Surrogate-model predictions

- diamond-cubic Ge (Fd-3m), S on Ge's site next to Sr on Ge's site: estimated hybrid DFT (HSE06) (remark: shallow levels aren't counted) (0/+) level relative to the valence band maximum 0.12 eV
- AlN (aluminum nitride), magnesium-scandium pair ($\mathrm{Mg_{Al}}$–$\mathrm{Sc_{Al}}$): ML-estimated hybrid DFT (HSE06) (remark: shallow levels aren't counted) (−/0) level relative to the valence band maximum 0.72 eV
- GaAs (gallium arsenide), lutetium-fluorine pair ($\mathrm{Lu_{Ga}}$–$\mathrm{F_{i}}$): estimated hybrid DFT (HSE06) binding energy (isolated defects minus complex) for E$_F$ at midgap 0.44 eV
- cubic scandium oxide (Ia$\bar{3}$, No. 206), magnesium-manganese pair ($\mathrm{Mg_{Sc}}$–$\mathrm{Mn_{Sc}}$): ML-hybrid DFT (HSE06) binding energy (isolated defects minus complex) for $\mathrm{Mg_{Sc}}^{-}$ + $\mathrm{Mn_{Sc}}^{0}$ → ($\mathrm{Mg_{Sc}}$-$\mathrm{Mn_{Sc}}$)$^{-}$ 0.16 eV
- β-gallium oxide (C2/m, No. 12), antimony-oxygen pair ($\mathrm{Sb_{Ga}}$–$\mathrm{O_{i}}$): surrogate hybrid DFT (HSE06) binding energy (isolated defects minus complex) for $\mathrm{Sb_{Ga}}^{2+}$ + $\mathrm{O_{i}}^{2-}$ → ($\mathrm{Sb_{Ga}}$-$\mathrm{O_{i}}$)$^{0}$ 2.29 eV
- zircon (ZrSiO$_4$), tungsten-chromium pair ($\mathrm{W_{Zr}}$–$\mathrm{Cr_{i}}$): ML-estimated hybrid DFT (HSE06) (remark: shallow levels aren't counted) (4+/5+) level's depth below the conduction band minimum 5.26 eV
- monoclinic HfO2 (P21/c), Si on Hf's site next to interstitial Na: estimated hybrid DFT (HSE06) binding energy (isolated defects minus complex) for Fermi level at the host's own trapped hole's level 0.29 eV
- wurtzite beryllium oxide, migration of the zirconium interstitial, neutral: ML-predicted DFT (r2SCAN) migration barrier 1.48 eV
- hexagonal lanthanum oxide (P$\bar{3}$m1, No. 164), tellurium-nitrogen pair ($\mathrm{Te_{O}}$–$\mathrm{N_{i}}$): ML-estimated hybrid DFT (HSE06) binding energy (isolated defects minus complex) for $\mathrm{Te_{O}}^{6+}$ + $\mathrm{N_{i}}^{2+}$ → ($\mathrm{Te_{O}}$-$\mathrm{N_{i}}$)$^{8+}$ -0.95 eV
- diamond-cubic carbon, migration of the magnesium interstitial, neutral: ML-predicted DFT (r2SCAN) migration barrier 2.02 eV
- GeO2 (P42/mnm), C migration by the interstitial mechanism, rutile, charge -2: ML-estimated DFT (r2SCAN) migration barrier 1.75 eV
- anatase (titanium dioxide), sodium-selenium pair ($\mathrm{Na_{Ti}}$–$\mathrm{Se_{O}}$): estimated hybrid DFT (HSE06) binding energy (isolated defects minus complex) for $\mathrm{Na_{Ti}}^{-}$ + $\mathrm{Se_{O}}^{6+}$ → ($\mathrm{Na_{Ti}}$-$\mathrm{Se_{O}}$)$^{5+}$ 2.84 eV
- GaN (gallium nitride), niobium-tin pair ($\mathrm{Nb_{Ga}}$–$\mathrm{Sn_{Ga}}$): estimated hybrid DFT (HSE06) binding energy (isolated defects minus complex) for $\mathrm{Nb_{Ga}}^{2+}$ + $\mathrm{Sn_{Ga}}^{+}$ → ($\mathrm{Nb_{Ga}}$-$\mathrm{Sn_{Ga}}$)$^{3+}$ -0.86 eV
- monoclinic ZrO2 (P21/c), I on O's site next to Na on Zr's site: ML-estimated hybrid DFT (HSE06) binding energy (isolated defects minus complex) for $\mathrm{I_{O}}^{+}$ + $\mathrm{Na_{Zr}}^{3-}$ → ($\mathrm{I_{O}}$-$\mathrm{Na_{Zr}}$)$^{2-}$ 1.71 eV
- CdTe (cadmium telluride), aluminum-titanium pair ($\mathrm{Al_{Cd}}$–$\mathrm{Ti_{Cd}}$): estimated hybrid DFT (HSE06) binding energy (isolated defects minus complex) for neutral defects 0.09 eV
- GaSb (gallium antimonide), diffusion of the $\mathrm{Zr_{Ga}}$-$\mathrm{V_{Ga}}$ complex, -2 charge state: surrogate DFT (r2SCAN) migration barrier 1.91 eV